crystal, symmetry, functional, small-sphere absorption in water over the 700–1350 nm range [μm²/μm³]
Mg4Ag3, P63/m, ML-DFT (r2SCAN), 2.32
Ba3Ca3Ni9Au2, "P3m1, #156", ML-r2SCAN+rVV10, 6.56
KHfZr2N4, "Imma, #74", ML-DFT (r2SCAN), 26.1
Sn2Rh4ZnAu, "Amm2, #38", ML-DFT (r2SCAN), 5.15